Neural-network predictions:

We ran ML-r2SCAN meta-GGA on tetragonal MgSiN2 in P4/n (evaluated at temperature T = 300 K) and found that its isotopically pure lattice thermal conductivity is 22.9 W m-1 K-1.
We ran ML-r2SCAN meta-GGA on triclinic FeFr7Ge2S8 in P-1 and found that its r2SCAN-BTE orientationally averaged lattice thermal conductivity at 300 K in the isotopically pure limit is 0.34 W m-1 K-1.
When rhombohedral MnMgSe2 in R-3m is calculated with ML-r2SCAN meta-GGA, the r2SCAN-BTE orientationally averaged lattice thermal conductivity at 300 K in the isotopically pure limit is 3.2 W m-1 K-1.
When monoclinic Cs3AsTe3 in C2/m (evaluated at temperature T = 300 K) is calculated with ML-r²SCAN+rVV10, the isotopically pure lattice thermal conductivity is 0.293 W m-1 K-1.
We ran ML-r2SCAN meta-GGA on Al5C3As in P63mc (at 300 K) and found that its isotopically pure lattice thermal conductivity is 16.0 W m-1 K-1.
When RaHgAs2O7 in P-1 (at 300 K) is calculated with ML-r2SCAN meta-GGA, the isotopically pure lattice thermal conductivity is 0.89 W m-1 K-1.
We ran ML-r²SCAN+rVV10 on monoclinic NiLiNaF4 in P2/m and found that its r2SCAN-BTE orientationally averaged lattice thermal conductivity at 300 K in the isotopically pure limit is 4.4 W m-1 K-1.
When orthorhombic CrScZnSe4 in Imma (evaluated at temperature T = 300 K) is calculated with ML-r2SCAN meta-GGA, the isotopically pure lattice thermal conductivity is 8.1 W m-1 K-1.
We ran ML-r2SCAN meta-GGA on monoclinic TaLi3O4 in P2/c (evaluated at temperature T = 300 K) and found that its isotopically pure lattice thermal conductivity is 3.3 W m-1 K-1.
We ran ML-r2SCAN meta-GGA on triclinic Zn2BeMgSi4As8 in P-1 (evaluated at temperature T = 300 K) and found that its isotopically pure lattice thermal conductivity is 19.5 W m-1 K-1.
When monoclinic Zr2SiO6 in P21/c (temperature: 300) is calculated with ML-r2SCAN meta-GGA, the r2SCAN-BTE orientationally averaged lattice thermal conductivity at 300 K in the isotopically pure limit is 6.0 W m-1 K-1.
We ran ML-r²SCAN+rVV10 on MgZn2CdSe4 in Cm (at 300 K) and found that its isotopically pure lattice thermal conductivity is 6.1 W m-1 K-1.